- (101) Co3Zn13 surface (P4/mmm): an ML model of the study of adsorption in HSE06+D4 (starting from r2SCAN's structures) ΔE_F* (HSE06+D4) -0.95 eV
- (011) Al2As3GaS6Te3 surface (C2): ML-RPBE ΔE_CH3* (RPBE) 0.73 eV
- (001) Pd4Pt3Y surface (P4/mmm): ML-r2SCAN DFT-r2SCAN CH3 adsorption energy 0.36 eV
- (113) CuLi7S8Sb7Zn surface (P-4m2): ML-r2SCAN meta-GGA (r2SCAN) adsorption energy for *F -0.93 eV
- (102) Ga2GeHf surface (I-42m): an ML model of the study of adsorption in HSE06+D4 (starting from r2SCAN's structures) ΔE_H* (HSE06+D4) -0.36 eV
- (001) BiInO6W surface (C2): an ML model of the study of adsorption in HSE06 (starting from r2SCAN's structures) adsorption energy E_ads of H2O calculated with the HSE06 hybrid functional -0.72 eV
- (0001) C18O2Pt13Sb6 surface (R-3m): ML-RPBE ΔE_CH3* (RPBE) 0.57 eV
- OsRh (P-3m1), (0001) surface: ML-RPBE nitrogen adsorption energy calculated with the RPBE functional 0.15 eV
- (010) As3Co5Sr surface (Cmcm): an ML model of the study of adsorption in HSE06+D4 (starting from r2SCAN's structures) ΔE_Cl* (HSE06+D4) -2.20 eV
- In4GeS4 (Pa-3), (100) surface: ML-RPBE hydrogen adsorption energy calculated with the RPBE functional 0.23 eV
- ScIr2In (P4/mmm), (110) surface: ML-RPBE oxygen adsorption energy calculated with the RPBE functional -0.40 eV
- (0001) Ir8Rh3Ti surface (P-3m1): ML-RPBE nitrogen adsorption energy calculated with the RPBE functional -0.01 eV
- (11-23) O8Ra3V2 surface (R-3m): ML-RPBE ΔE_CO* (RPBE) -0.15 eV
- Pd5C3Bi (C2), (100) surface: ML-RPBE hydrogen adsorption energy calculated with the RPBE functional -0.04 eV
- Ni6ZnAl5 (R3m), (0001) surface: ML-RPBE hydrogen adsorption energy calculated with the RPBE functional -0.24 eV
- (110) Co5ScZn7 surface (Imm2): ML-RPBE hydrogen adsorption energy calculated with the RPBE functional -0.45 eV
- (110) IrNi8O8Rh7 surface (P213): an ML model of the study of adsorption in HSE06 (starting from r2SCAN's structures) DFT-HSE06 adsorption energy of atomic hydrogen -0.88 eV
- Tl4GaPo10Pd (P63/mmc), (11-22) surface: an ML model of the study of adsorption in HSE06 (starting from r2SCAN+rVV10's structures) adsorption energy E_ads of CO calculated with the HSE06 hybrid functional -0.25 eV
- (110) B2GeLa2 surface (I-4m2): an ML model of the study of adsorption in HSE06 (starting from r2SCAN's structures) adsorption energy E_ads of CO calculated with the HSE06 hybrid functional -1.90 eV
- (10-11) AsPdSr surface (P-6m2): an ML model of the study of adsorption in HSE06+D4 (starting from r2SCAN's structures) ΔE_O* (HSE06+D4) -0.10 eV
- La2GeC (C2/m), (20-1) surface: ML-r2SCAN meta-GGA (r2SCAN) adsorption energy for *O -2.27 eV
- (111) Ni3Pt surface (Pm-3m): an ML model of the study of adsorption in HSE06 (starting from r2SCAN+rVV10's structures) adsorption energy E_ads of CO calculated with the HSE06 hybrid functional -1.75 eV
- (10-11) Mg2PtRh2 surface (P-3m1): an ML model of the study of adsorption in HSE06+D4 (starting from r2SCAN+rVV10's structures) ΔE_S* (HSE06+D4) -2.38 eV
- (114) NbNi2 surface (P-4m2): ML-RPBE ΔE_CH3* (RPBE) 0.33 eV
- HfRu7O16 (Immm), (100) surface: ML-RPBE oxygen adsorption energy calculated with the RPBE functional 1.58 eV
- (231) As3CoMn3Ru2 surface (Amm2): ML-RPBE hydrogen adsorption energy calculated with the RPBE functional -0.57 eV
- (24-1) Mo15Sb16 surface (Cm): ML-RPBE nitrogen adsorption energy calculated with the RPBE functional 0.06 eV
- ZnSiAsSb (I212121), (102) surface: an ML model of the study of adsorption in HSE06+D4 (starting from r2SCAN's structures) OH adsorption energy (HSE06+D4) -0.89 eV
- BaSc2P2 (Pnma), (100) surface: ML-RPBE carbon adsorption energy calculated with the RPBE functional 2.27 eV
- (111) CNb3Ni3 surface (Fd-3m): ML-r2SCAN DFT-r2SCAN HCOO adsorption energy -3.36 eV
- (114) Mg3Ta surface (I4/mmm): ML-r2SCAN DFT-r2SCAN CO adsorption energy -2.27 eV
- (001) AsKLiPtSi surface (C2/m): an ML model of the study of adsorption in HSE06+D4 (starting from r2SCAN's structures) ΔE_C* (HSE06+D4) 4.44 eV